compound	symmetry	case	theory	result
CaLaNi2As2	P-3m1	(0001) surface	ML-r2SCAN	surface energy 1.25 J m⁻²
Na1 Nb13 O33	#12	-	ML-r2SCAN	ε_∞ (r2SCAN) 4.74